Estimated by a model fitted to DFT

Compound & Method & Remark & Result \\
\hline
P63/mmc MgMoN2(0001) on Pnma LaInO3(110) & ML-predicted r2SCAN+rVV10 & - & work per unit area to separate the interface into two free surfaces 2.9 J/m2 \\
SrBi2Ta2O9(100) covered by cubic ZnS(100) & ML-predicted r2SCAN+rVV10 & - & work per unit area to separate the interface into two free surfaces 1.5 J/m2 \\
BeTe(110) covered by YScO3(100) & ML-predicted r2SCAN+rVV10 & - & work per unit area to separate the interface into two free surfaces 1.7 J/m2 \\
CaGeN2(001) covered by NiSb(10-10) & ML-predicted r2SCAN+rVV10 & this method failed a lab check: work of separation & work per unit area to separate the interface into two free surfaces 1.1 J/m2 \\
CaSO4(010) covered by Pb(100) & ML-predicted r2SCAN+rVV10 & this method failed a lab check: work of separation & work per unit area to separate the interface into two free surfaces 0.3 J/m2 \\
Ca2Ta2O7(100) covered by Cu(110) & ML-predicted r2SCAN+rVV10 & this method failed a lab check: work of separation & work per unit area to separate the interface into two free surfaces 0.9 J/m2 \\
Ca2Si(100) covered by CuAu(101) & ML-predicted r2SCAN+rVV10 & this method failed a lab check: work of separation & work per unit area to separate the interface into two free surfaces 1.7 J/m2 \\
Ag(100) covered by PrHg(110) & ML-predicted r2SCAN+rVV10 & - & work per unit area to separate the interface into two free surfaces 1.9 J/m2 \\
Cmcm YSi(010) on Fm-3m Au(100) & ML-predicted r2SCAN+rVV10 & - & work per unit area to separate the interface into two free surfaces 2.8 J/m2 \\
P63/mmc BaNiO3(11-20) on Fm-3m KI(100) & ML-predicted r2SCAN+rVV10 & - & work per unit area to separate the interface into two free surfaces 0.6 J/m2 \\
CoPt(001) covered by Mo3B2(100) & ML-predicted r2SCAN+rVV10 & - & work per unit area to separate the interface into two free surfaces 5.2 J/m2 \\
Ti2AlN(0001) covered by Ti3O(0001) & ML-predicted r2SCAN+rVV10 & - & work per unit area to separate the interface into two free surfaces 4.7 J/m2 \\
Cd(0001) on HfO2(100) (polar orthorhombic hafnia type) & ML-predicted r2SCAN+rVV10 & this method failed a lab check: a work of adhesion's change between two substrates & reversible work per unit area to separate the interface into two free surfaces 0.6 J/m2 \\
Pd(001) on MnP-type NiGe(210) & ML-predicted r2SCAN+rVV10 & this method has passed no lab check, and failed one on pairs that react & reversible work per unit area to separate the interface into two free surfaces 3.5 J/m2 \\
Rb2HgO2(001) covered by ZrTe2(0001) & ML-predicted r2SCAN+rVV10 & this method failed a lab check: work of separation & work per unit area to separate the interface into two free surfaces 0.3 J/m2 \\
TiAlN2(001) [rock salt (100)] covered by LiTl(110) & ML-predicted r2SCAN+rVV10 & - & work per unit area to separate the interface into two free surfaces 1.3 J/m2 \\
ScPtSb(100) covered by Ti3AlC(100) & ML-predicted r2SCAN+rVV10 & this method failed a lab check: work of separation & work per unit area to separate the interface into two free surfaces 2.5 J/m2 \\
P63/mmc Hf(10-10) on Pm-3m CoAl(100) & ML-predicted r2SCAN+rVV10 & - & work per unit area to separate the interface into two free surfaces 5.7 J/m2 \\
I41/a BaMoO4(112) on P-43m Cu3NbS4(100) & ML-predicted r2SCAN+rVV10 & - & work per unit area to separate the interface into two free surfaces 0.7 J/m2 \\
hexagonal BN(0001) covered by Na2HgO2(001) & ML-predicted r2SCAN+rVV10 & - & work per unit area to separate the interface into two free surfaces 0.3 J/m2 \\
InOF(011) covered by Cu(110) & ML-predicted r2SCAN+rVV10 & this method failed a lab check: work of separation & work per unit area to separate the interface into two free surfaces 1.2 J/m2 \\
V5Si3(100) covered by Ta2B(101) & ML-predicted r2SCAN+rVV10 & - & work per unit area to separate the interface into two free surfaces 5.2 J/m2 \\
LuMg(111) covered by BaPd(010) & ML-predicted r2SCAN+rVV10 & - & work per unit area to separate the interface into two free surfaces 1.6 J/m2 \\
CdSnAs2(100) covered by SiB3(100) & ML-predicted r2SCAN+rVV10 & - & work per unit area to separate the interface into two free surfaces 2 J/m2 \\